These notes report only estimates from a machine-learned model of what the named methods would give, not calculations or measurements. Some random noise has been added.

For a system consisting of Si on the Ge sublattice at an interface site in the amorphous Al0.8Y0.2O1.5/Ge(001) stack (remark: an idealized interface; a learned potential made the glass), the ML-r2SCAN segregation energy is -2.01 eV.
Density functional theory with ML-r2SCAN puts the relaxed work of separation for the Cr(110)/sinoite-type Si2N2O(010) interface with O at 1/2 monolayer coverage (remark: not checked against measurements) at about 1.74 J/m2.
For a monovacancy with three Ga substituted in its first shell in Si with the Al interstitial attached (remark: all defects neutral), we find the ML-HSE06 binding energy of the added interstitial to be 3.6 eV.
The value we adopt for the ML-r2SCAN dopant segregation energy (positive if the dopant prefers the semiconductor interior to every interface site) of the Ti2AlC/Ge(001) interface with Te occupying one Ge site (remark: an idealized interface) is about -2.5 eV.
The ML-r2SCAN functional places the work of adhesion (energy per area to part the interface into relaxed surfaces, leaving the impurity where the energy is lower) for Rh(111) bonded to LiGaO2(010) (β-NaFeO2 structure) with B at a coverage of 0.46 ML in between (remark: not checked against measurements) at about 2.8 J/m².
The table lists the ML-HSE06 neutral complex binding energy for a vacant S site next to a single Cl atom replacing S in monolayer WS2 as 1.1 eV.
